Crystal & Space group & System & Theory & Remark & Result \\
\hline
trigonal indium zinc telluride InZnTe & P-3m1 & - & ML-r²SCAN & - & incompressibility 24 GPa \\
amorphous Ga0.8Hf0.2O1.6 on GaN & - & - & ML-r2SCAN with hybrid band edges & a learned potential made the glass; this method failed a lab check & conduction band discontinuity ΔE_c (positive if higher in Ga0.8Hf0.2O1.6) 0.7 eV \\
monoclinic CaNaPO4 & C2/c & - & ML-r2SCAN+U and HSE06 & - & optical dielectric constant 2.5 \\
tetragonal ordered ZnGe0.5Si0.5P2 & I-4 & - & ML-HSE06 & - & optical dielectric constant 9 \\
Rh3Se8 on Si(111), with segregated Sb & - & - & ML-r²SCAN & - & specific interfacial energy 0.3 J m-2 \\
amorphous In89Sb11 oxide & - & - & ML-r2SCAN+rVV10 & a learned potential made the glass & mass density (ρ) 6.8 g/cm³ \\
(11-21) hexagonal C15H17NO3 surface & P6322 & - & ML-r2SCAN+D4 & - & surface energy 0.1 J m-2 \\
monolayer MoSi2N4/Pd(100) interface & - & - & ML-r2SCAN+rVV10 & - & unrelaxed work of separation W_sep 0.7 J m-2 \\
monoclinic barium silver bismuth sulfide BaAgBiS3 & P21/m & Ag-on-Bi antisite (AgBi) & ML-r2SCAN with HSE06 band edges & further charges may be stable & transition level ε(0/-) measured from the VBM 0.2 eV \\
hexagonal ordered Hf0.5Zr0.5Co2Si & P-6m2 & - & ML-r²SCAN & - & incompressibility 182 GPa \\
CdxZn1−xO (x = 0.125)/InxAl1−xN (x = 0.1875) on a (0001) Mg0.1875Zn0.8125O substrate & - & - & ML-HSE06 with spin–orbit coupling & this method failed a lab check & valence band discontinuity ΔE_v (positive if higher in Cd0.125Zn0.875O) 0.4 eV \\
Mn3Cr & R-3m & - & ML-r²SCAN & - & elastic shear modulus 58 GPa \\
a-B0.8Nb0.2O1.7/GaN insulator-semiconductor interface & - & - & ML-r2SCAN with hybrid band edges & a learned potential made the glass; this method failed a lab check & conduction band discontinuity ΔE_c (positive if higher in B0.8Nb0.2O1.7) 2.0 eV \\
NaBiZrO4 & Cm & - & ML-r2SCAN+rVV10, without spin-orbit coupling, averaged at 300 K, over all directions & - & average hole effective mass 1.6 m0 \\
monoclinic europium tantalum sulfide EuTa2S6 & C2/c & - & ML-r²SCAN & - & bulk resistivity at room temperature 152 μΩ-cm \\
monoclinic copper manganese oxide Cu2Mn3O8 & C2 & - & ML-r²SCAN & without LO-TO splitting & highest optical phonon frequency at Γ 686 cm^-1 \\
Al0.6Ca0.15Si0.14Ge0.11O1.55 glass & - & - & ML-r2SCAN+rVV10 & a learned potential made the glass & mass density (ρ) 3.1 g/cm³ \\
Sc2Mg3Si3 & P63/mcm & (10-10) surface & ML-r²SCAN & - & surface energy 1.1 J m-2 \\
Sm5Ni2Zn5 & C2/m & - & ML-r²SCAN & 4f levels left out & estimated energy band gap 0.0 eV \\
(001) tetragonal In2MgGeP4 surface & I-42m & - & ML-r2SCAN+rVV10 & - & valence band maximum below the vacuum level 5.2 eV \\
(130) orthorhombic zirconium copper oxide Zr3CuO surface & Cmcm & - & ML-r²SCAN & - & surface energy 1.7 J m-2 \\
SiAlOxNy glass (Si:Al = 65:35, O:N = 62:38) & - & - & ML-HSE06 & a learned potential made the glass & estimated E_g including tail states 4.5 eV \\
Ge1−xSnx (x = 0.125)/In0.3125Al0.6875As0.9375P0.0625 on a (001) GaP substrate & - & - & ML-HSE06 with spin–orbit coupling & this method failed a lab check & conduction band discontinuity ΔE_c (positive if higher in In0.3125Al0.6875As0.9375P0.0625) 0.0 eV \\
CoB3 & C2/m & - & ML-r²SCAN & - & bulk resistivity at room temperature 29 μΩ-cm \\